{"compound": "orthorhombic BeAl2O4(101)/cubic ZrO2(110) stack", "method": "ML-r2SCAN+rVV10 with HSE06 band edges", "barrier height for holes going from the film to the substrate [eV]": -0.69}
{"compound": "Fd-3m MgRh2O4(100) on P-3m1 MgBe2N2(0001), fit 2", "method": "ML-r2SCAN+rVV10 with HSE06 band edges", "barrier height for holes going from the film to the substrate [eV]": -0.51}
{"compound": "Pnma Sb2S3(100) on I-42m Cu2ZnGeSe4(001)", "method": "ML-r2SCAN+rVV10 with HSE06 band edges", "barrier height for holes going from the film to the substrate [eV]": -1.19}
{"compound": "rhombohedral CdCN2(01-12)/cubic CsPbF3(100) stack", "method": "ML-r2SCAN+rVV10 with HSE06 band edges", "barrier height for holes going from the film to the substrate [eV]": -0.35}
{"compound": "rhombohedral NaLuS2(0001)/cubic Mg3NF3(100) stack, fit 2", "method": "ML-r2SCAN+rVV10 with HSE06 band edges", "barrier height for holes going from the film to the substrate [eV]": 1.23}
{"compound": "cubic KI(100)/trigonal SrZn2P2(0001) stack, fit 2", "method": "ML-r2SCAN+rVV10 with HSE06 band edges", "barrier height for holes going from the film to the substrate [eV]": -1.92}
{"compound": "tetragonal K2MgH4(001)/orthorhombic SiB3(110) stack", "method": "ML-r2SCAN+rVV10 with HSE06 band edges", "barrier height for holes going from the film to the substrate [eV]": -1.64}
{"compound": "cubic SrTiO3(100)/cubic BP(100) stack", "method": "ML-r2SCAN+rVV10 with HSE06 band edges", "barrier height for holes going from the film to the substrate [eV]": -2.47}